These calculated values have been blurred a little, so none is exact.

Using approximate HSE06, we find that the binding energy (positive if they attract) (between neutral defects) for C on Si's site next to P on Si's site in α-quartz SiO2 (P3221) is 1.08 eV.
Approximate r²SCAN+rVV10 with HSE06 band edges electron barrier for LaOBr (001) (matlockite structure) with a La (111) overlayer: 0.5 eV.
In this work, the binding energy (positive if they attract) (between neutral defects) for a strontium-on-zirconium substitution neighboring a nitrogen-on-oxygen substitution (Sr(Zr)–N(O)) in m-ZrO2 (remark: N_O–Sr_Zr(0) has rearranged away from the named sites; the host may rearrange around N_O–Sr_Zr(0); the host may rearrange around Sr_Zr(0)) at the approximate HSE06 level is about 2.29 eV.
When MoSeTe/PtSe2 bilayer is treated with approximate r²SCAN+rVV10 with HSE06 band edges, the electron barrier from the lower sheet into the upper is about 0.7 eV.
[approximate HSE06] The binding energy (positive if they attract) (between neutral defects) for a sodium-on-zinc substitution neighboring a sodium-on-zinc substitution (Na(Zn)–Na(Zn)) in ZnO (remark: a level of Na_Zn may be missing) is 0.7 eV.
For C on O's site in β-Ga2O3 (C2/m), the approximate PBE0 metastable transition level above valence band (+2/+1) is 3.2 eV.
The approximate HSE06 prediction for the binding energy (positive if they attract) (between neutral defects) of N on S's site next to Nb on W's site in 2H-WS2 (P63/mmc) is about 0.1 eV.
What does approximate HSE06 give for the binding energy (positive if they attract) (between neutral defects) of a zinc vacancy defect neighboring a copper-on-zinc substitution (Vac(Zn)–Cu(Zn)) in ZnO? 0.5 eV.
